Machine-learning estimates, not calculations

ML-HSE06 run on m-HfO2, Be on Hf's site next to Lu on Hf's site finished: binding energy for all-neutral constituents = 1.33 eV